ML-r2SCAN predicts that SrLaF5 in C2/c has a predicted minimum direct energy gap of 7.34 eV.